Surrogate-model predictions

We ran ML-r²SCAN+rVV10 on hexagonal cobalt(10$\bar{1}$0) grown on β-Ta$_2$N(10$\bar{1}$0) and found that its work of interfacial separation is 4 J/m².
We ran ML-r²SCAN+rVV10 on TiAl(101) on Si-ended RuSi(111) (caesium chloride structure) (remark: this method has passed no lab check, and failed one on pairs that react) and found that its work of separation (WoS) is 3.3 J/m².
When cubic Ni$_3$Ge(100) grown on body-centered cubic vanadium(110) is calculated with ML-r²SCAN+rVV10, the work of interfacial separation is 6.2 J/m².
When Fd-3m LaMg2(111) on P63mc CdBr2(0001) [4H polytype] is calculated with ML-r²SCAN+rVV10 (remark: this method failed a lab check: work of separation), the work of interfacial separation is 0.8 J/m².
We ran ML-r²SCAN+rVV10 on orthorhombic tungsten ditelluride (001) grown on A15 trichromium silicide (110) and found that its work of interfacial separation is 2.1 J/m².
When rhombohedral barium hexafluorotitanate (10$\bar{1}$0) grown on cubic lanthanum hafnate (110) is calculated with ML-r²SCAN+rVV10, the work of interfacial separation is 0.7 J/m².
We ran ML-r²SCAN+rVV10 on tetragonal Mo$_5$Ge$_3$(110) grown on 3C-Ag(110) and found that its work of interfacial separation is 2.4 J/m².
We ran ML-r²SCAN+rVV10 on molybdenum(110) on a titanium dioxide (001) (brookite type) substrate (remark: this method failed a lab check: a work of adhesion's change between two substrates) and found that its work of separation (WoS) is 2.3 J/m².